Estimated by a model fitted to DFT

* zinc-blende SiGe, Ga_Si-O_Ge pair, an ordered alloy: ML-estimated HSE06 (remark: shallow levels aren't counted) E(+1/0) − E_VBM 0.67 eV
* 4H-SiC, interstitially diffusing Ta [+2]: ML-HSE06 long-range migration barrier 2.27 eV
* zinc-blende GaAs (space group F-43m), 1NN complex of an extra Cr atom between lattice sites with the Ga monovacancy: ML-predicted HSE06 binding energy (positive if they attract) (between neutral defects) 2.67 eV
* θ-Al2O3, Lu on Al's site next to S on O's site: estimated HSE06 (remark: shallow levels aren't counted) +2/+1 thermodynamic level below the CBM 5.09 eV
* monoclinic ZrO2 (space group P21/c), Li on Zr's site next to interstitial Cu: surrogate HSE06 (remark: shallow levels aren't counted) 0/-1 ionization level above the VBM 1.43 eV
* cassiterite (SnO2), Sb_Sn-Cu_i pair: surrogate HSE06 binding energy for E_F pinned at the valence band's top -1 eV
* HfO2 (space group Pca21), first-neighbour pair formed by one W atom in place of a host Hf atom and one W atom in place of a host Hf atom: ML-estimated HSE06 energy lowering upon pairing, W_Hf(0) + W_Hf(+1) → W_Hf–W_Hf(+1) 0.36 eV
* wurtzite AlN (space group P63mc), C occupying one Al site immediately neighbouring Ge on the Al sublattice: surrogate HSE06 (remark: shallow levels aren't counted) transition level above valence band (+2/+1) 3.46 eV
* Hf0.5Zr0.5O2 in hafnia's polar orthorhombic form, with Hf and Zr in alternate (001) planes, Ca on Hf's site next to interstitial F: surrogate HSE06 neutral complex dissociation energy 1.39 eV
* GaN, W on interstitial sites, q = 0, wurtzite: ML-estimated HSE06 kinetic barrier to long-range diffusion 1.6 eV
* α-quartz SiO2, complex of Al on the Si site and Sr in place of one Si atom: surrogate HSE06 complex binding energy for total charge +2 1.56 eV
* bixbyite In2O3, Ba_In + V_In complex carrying total charge -4: surrogate r2SCAN migration energy 2.53 eV
* La2O3 (space group P-3m1), Re migration by the vacancy mechanism, hexagonal, on La's site, paired with a vacancy of La, charge -4: ML-r2SCAN migration enthalpy 1.94 eV
* zinc-blende InP, Te substituting P and migrating via a P vacancy with charge 0: surrogate HSE06 activation energy for migration 2.66 eV
* silicon, carbon on the silicon site paired with phosphorus substituting for silicon: surrogate HSE06 binding energy associated with C_Si(0) + P_Si(+1) → C_Si–P_Si(+1) -0.57 eV
* zinc-blende CdTe, Li on Cd's site next to a vacancy of Cd: ML-predicted HSE06 neutral-state association energy 0.31 eV